ML estimates for possibly hypothetical materials (not first-principles results)

With an ML model of a learned potential, we obtain for melt-quenched amorphous Al–Si–Sr–O (17.5 at.% Al, 15.2 at.% Si, 5.3 at.% Sr and 62 at.% O) a ρ_mass of 2.82 g/cc.
With ML-DFT (r2SCAN), we obtain for a neutral vacancy on the platinum sublattice in Hf4 Pt12 Ru5 Sc3 Zn3 (space group Pmm2) (Pt-rich) an energy of formation of 1.37 eV.
With ML-hybrid DFT (HSE06), we obtain for Al8 Ir1 Na1 O13 (space group P-6m2) an estimated electronic band gap of 2.97 eV.
With ML-hybrid DFT (HSE06), we obtain for CsSrLaBr6 (space group P-31c) an estimated electronic band gap of 5.85 eV.
Calculations on Al0.9375Ga0.0625P/In0.0625Ga0.9375P0.75Sb0.25 on In0.25Al0.75As(001) with ML-HSE06 + SOC (remark: this method failed a lab check) yield a barrier height for holes going from Al0.9375Ga0.0625P to In0.0625Ga0.9375P0.75Sb0.25 of -0.85 eV.
With ML-hybrid DFT (HSE06), we obtain for the (11-20) face of potassium hexafluoroarsenate(V) (space group R-3) (from the bulk band edges) an E_vac − E_VBM of 11.34 eV.
With ML-DFT (r2SCAN), we obtain for the (11-20) face of As1 Cs1 O3 Sc2 Th1 (space group R3m) a surface formation energy of 0.70 J m-2.
With ML-r2SCAN+U, we obtain for Fe2 Mn3 O6 (space group Pnnm) an average electron effective mass of 3.5 mₑ.
With ML-DFT (r2SCAN), we obtain for Hf1 La2 N3 (space group Immm) an orientation-averaged linear expansion coefficient α(300 K) of 8.1 ppm/K.
With ML-DD-RSH-CAM, we obtain for substitutional zinc on the scandium site in Ag2 Er1 S4 Sc1 (space group Cmm2) (remark: further charges may be stable; 4f levels left out) a (−1/0) thermodynamic transition level above the valence band edge of 0.07 eV.
With ML-r2SCAN+rVV10, we obtain for MnP-structured NiGe(011) covered by Mg(0001) (remark: this method failed a lab check) a separation work of 1.85 J m-2.
Calculations on MgPt2O6 (space group P-31m) with ML-DFT (r2SCAN) yield an E_f of -0.99 eV/atom.
With ML-DFT (r2SCAN), we obtain for amorphous Al2O3 with a PbRu overlayer (remark: a learned potential made the glass) an unrelaxed interfacial separation energy per unit area of 0.20 J m-2.
With ML-hybrid DFT (HSE06), we obtain for the (110) surface of SrS (space group Fm-3m) (from the bulk band edges) an E_vac − E_VBM of 5.23 eV.
Calculations on C4 F4 Lu3 Sc1 (space group C2/m) with ML-DFT (r2SCAN) yield a shear modulus of 56 GPa.
With ML-hybrid DFT (HSE06), we obtain for La2 Te5 Yb2 (space group I4/mmm) an estimated electronic band gap of 0.25 eV.
With ML-r2SCAN with HSE06's shift, we obtain for melt-quenched amorphous Ta–Pb–Al–O (20.4 at.% Ta, 7.7 at.% Pb, 5.3 at.% Al and 66.6 at.% O) (remark: a learned potential made the glass; this method failed a lab check) an estimated optical band gap (Tauc) of 4.41 eV.
Calculations on the (01-13) surface of KCr21S36 (space group P-3m1) with ML-BEEF-vdW, on RPBE's structures yield an adsorption energy ΔE_H calculated with the BEEF-vdW functional of -0.37 eV.
Calculations on As1 Ga3 Te4 Zn1 (space group P1) with ML-r2SCAN+rVV10 yield an effective mass of holes of 0.47 mₑ.
With ML-r2SCAN+rVV10, we obtain for melt-quenched amorphous Hf–La–O–N (31.1 at.% Hf, 8.8 at.% La, 30.1 at.% O and 30.1 at.% N) (remark: a learned potential made the glass) a mass density ρ_m of 9.04 g/cc.
Calculations on the (100) face of As1 K2 S3 (space group C2/m) with ML-r2SCAN+rVV10 yield a surface formation energy of 0.25 J m-2.
With ML-r2SCAN+rVV10 with HSE06 band edges, we obtain for the Pd(111)–ML InSe interface (remark: this method failed a lab check) an E_c − E_F at the interface of 0.65 eV.
With ML-r2SCAN+rVV10 with HSE06 band edges, we obtain for CsCl-type PrMg(100)/CaF2-type UN2(110) (remark: this method failed a lab check; 4f levels left out) an E_c − E_F at the interface of 0.34 eV.
Calculations on the Ga0.4375In0.5625As/AlSb0.625P0.375 heterojunction, strained to InAs (001) with ML-HSE06 + SOC (remark: this method failed a lab check) yield a barrier height for electrons going from In0.5625Ga0.4375As to AlP0.375Sb0.625 of 0.84 eV.
Calculations on the Al(Zr) alloy at 650 K with ML-DFT (r2SCAN) yield a free energy change per solute atom on segregation from the bulk to grain boundaries of -0.43 eV.
With ML-DFT (r2SCAN), we obtain for Li4 O6 Os1 Rh1 (space group C2) (at 300 K) a κ_lat without phonon-isotope scattering of 4.0 W/mK.
Calculations on the Al(Pd) alloy at 450 K with ML-DFT (r2SCAN) yield a free energy change per solute atom on segregation from the bulk to grain boundaries of -0.39 eV.
With ML-DFT (r2SCAN), we obtain for the (001) face of Bi6 Ca1 O20 P4 (space group P-1) a surface formation energy of 0.58 J m-2.
Calculations on the Ag(Se) alloy at 650 K with ML-DFT (r2SCAN) yield a free energy change per solute atom on segregation from the bulk to grain boundaries of -0.32 eV.
Calculations on amorphous HfO2 with a BiTc overlayer with ML-DFT (r2SCAN) (remark: a learned potential made the glass) yield an unrelaxed interfacial separation energy per unit area of 0.14 J m-2.
With ML-r2SCAN with HSE06 band edges, we obtain for a FeGe/4H-SiC(0001) Schottky contact (remark: this method failed a lab check) an E_c − E_F at the interface of 1.14 eV.
Calculations on a vacancy on the phosphorus sublattice in P1 Sb1 Sr2 Zn1 (space group Cmc21) with ML-DD-RSH-CAM (remark: further charges may be stable) yield a (0/+1) thermodynamic transition level above the valence band edge of 0.85 eV.